Calculated results with some random noise added

With approximate HSE06, we obtain for a H interstitial beside a Hf vacancy in HfZrO4 (Pc) (an ordered alloy) (remark: v_Hf–H_i(-5) may not be converged; v_Hf can rearrange into a lower defect) a binding energy for v_Hf(-4) + H_i(-1) → v_Hf–H_i(-5) of -0.19 eV. Calculations on the V_Si-V_Si complex in 4H-SiC with approximate HSE06 (remark: v_Si–v_Si(0) can rearrange into a lower defect; v_Si–v_Si(-1) can rearrange into a lower defect; the host may rearrange around v_Si–v_Si(-1)) yield a transition level above valence band (0/-1) of 1.26 eV. With approximate HSE06, we obtain for Al on Zr's site next to Y on Zr's site in monoclinic ZrO2 (P21/c) a binding energy (positive if they attract) (Al_Zr(-1) + Y_Zr(-1) → Al_Zr–Y_Zr(-2)) of 0.35 eV. With approximate HSE06, we obtain for B on Al's site next to Li on Al's site in wurtzite AlN (P63mc) an energy gain upon B_Al(0) + Li_Al(0) → B_Al–Li_Al(0) of 0.25 eV. With approximate HSE06, we obtain for a single N atom replacing O as a nearest neighbour of a single F interstitial in bixbyite In2O3 (remark: N_O–F_i can rearrange into a lower defect; F_i can rearrange into a lower defect) a binding energy (positive if they attract) (Fermi level at the conduction band's bottom) of -0.19 eV. Calculations on the nearest-neighbour configuration of an extra Si atom between lattice sites and Sb occupying one Si site in diamond cubic Si with approximate HSE06 (remark: the host may rearrange around Sb_Si–Si_i(-1)) yield a fixed-charge binding energy (q = -1) of 1.01 eV. Calculations on Na on Ca's site next to interstitial H in fluorite CaF2 with approximate HSE06 yield a binding energy (positive if they attract) (Na_Ca(-1) + H_i(-1) → Na_Ca–H_i(-2)) of -0.27 eV. Calculations on the 1NN complex of Zn at a site normally held by Al with the H_i defect in sapphire (Al2O3) with approximate HSE06 yield a binding energy (positive if they attract) (Zn_Al(0) + H_i(+1) → Zn_Al–H_i(+1)) of 0.37 eV. Calculations on Li(i) [+1] in SrTiO3 (tetragonal) with approximate r2SCAN yield a diffusion barrier (in all three dimensions) of 0.88 eV. With approximate r2SCAN, we obtain for the -1 state of the H interstitial in CdTe (zinc-blende) a migration barrier (in all three dimensions) of 0.91 eV. With approximate HSE06, we obtain for the N_O-Li_i pair in α-quartz SiO2 a binding energy (Fermi level at the valence band's top) of -0.83 eV. Calculations on Ca occupying one Ga site in the first coordination shell of an empty O lattice site in β-Ga2O3 with approximate HSE06 yield a +2/+1 level below the conduction band minimum of 3.7 eV.